# Output of a DFT surrogate for real and hypothetical materials

formula  space group  case  functional  remark  result
ZrSiTe/ML WSe2 junction  -  -  ML-r2SCAN+rVV10  -  rigid work of separation 0.28 J/m²
RbLi2TlCr2O8  Cmc21  -  ML-r2SCAN  -  CBM effective mass 5.5 mₑ
Zr8Te3  C2/m  (001) surface  ML-r2SCAN  -  surface energy γ 1.14 J/m²
film of a-Zn0.8Ba0.2O1.4 on GaN  -  -  ML-r2SCAN with hybrid band edges  a learned potential made the glass; this method failed a lab check  conduction-band offset ΔEc (Zn0.8Ba0.2O1.4 minus GaN) 0.13 eV
Al8NiSn6Au intermetallic  P4/mnc  -  ML-r2SCAN  -  modulus of rigidity (G) 21.5 GPa
TiAg3GePd6Au12  P21  -  ML-r2SCAN  -  formation energy -0.17 eV/atom
silicon tantalum aluminum lanthanum oxide glass (Ta/(Si+Ta+Al+La) = 0.2, Al/(Si+Ta+Al+La) = 0.08, La/(Si+Ta+Al+La) = 0.07)  -  -  ML-r2SCAN  a learned potential made the glass  ΔEf -2.99 eV/atom
barium zirconium molybdenum oxide (Ba2ZrMoO6)  Cm  -  ML-r2SCAN+U  -  modulus of rigidity (G) 91 GPa